Q: What does ML-r2SCAN + spin-orbit coupling give for C6H8Br2HgSr2 in #2?
A: The VB spin splitting is 0.00 meV.

Task: estimate the ML-r2SCAN + spin-orbit coupling result for CaCdGe2O8Pd in #2.
Answer: VB spin splitting 0.00 meV

Q: What does ML-r2SCAN + spin-orbit coupling give for Ac5Ba5Cd2Mg3Nb5O30 in #2?
A: The VB spin splitting is 0.00 meV.

Task: estimate the ML-r2SCAN + spin-orbit coupling result for C4Li6NiS6 in P21/c.
Answer: VB spin splitting 0.00 meV

Q: What does ML-r2SCAN + spin-orbit coupling give for Rb2PtBr2Cl4 in I4/mmm?
A: The VB spin splitting is 0.00 meV.

Task: estimate the ML-r2SCAN + spin-orbit coupling result for SrPa2Xe5F22 in Fmmm.
Answer: VB spin splitting 0.00 meV

Task: estimate the ML-r2SCAN + spin-orbit coupling result for C9H8BrN3O in P-1.
Answer: VB spin splitting 0.00 meV

Task: estimate the ML-r2SCAN + spin-orbit coupling result for Na2Zn2Al7P9 in R3m.
Answer: VB spin splitting 0.04 meV

Q: What does ML-r2SCAN + spin-orbit coupling give for HLiP2Sr3 in #62?
A: The VB spin splitting is 0.00 meV.

Q: What does ML-r2SCAN + spin-orbit coupling give for KScSe3Zn in #63?
A: The VB spin splitting is 0.00 meV.

Q: What does ML-r2SCAN + spin-orbit coupling give for C13H15Br2VO2 in #2?
A: The VB spin splitting is 0.00 meV.

Task: estimate the ML-r2SCAN + spin-orbit coupling result for C7H5Cl2O2Ta in P21/m.
Answer: VB spin splitting 0.00 meV

Task: estimate the ML-r2SCAN + spin-orbit coupling result for AlBBa3F7S in #2.
Answer: VB spin splitting 0.00 meV

Q: What does ML-r2SCAN + spin-orbit coupling give for Br18Cl2HgRh3Sb3 in #2?
A: The VB spin splitting is 0.00 meV.

Q: What does ML-r2SCAN + spin-orbit coupling give for Y2TeSiO8 in P21/c?
A: The VB spin splitting is 0.00 meV.

Task: estimate the ML-r2SCAN + spin-orbit coupling result for Cl3H17O3SSe15 in #2.
Answer: VB spin splitting 0.00 meV